Surrogate-model predictions

* orthorhombic ZrSi₂(021)/cubic Al(111) stack: estimated r2SCAN+rVV10 separation work 2.04 J m-2
* cubic La(100)/cubic Ti₃AlC(100) stack: estimated r2SCAN+rVV10 separation work 2.31 J m-2
* cubic Th(111)/orthorhombic Sr₂PdO₃(001) stack: estimated r2SCAN+rVV10 (remark: this method failed a lab check: work of separation) separation work 1.55 J m-2
* hexagonal Zr(101̄1)/rhombohedral CaSnO₃(011̄2) stack: estimated r2SCAN+rVV10 (remark: this method failed a lab check: work of separation) separation work 3.14 J m-2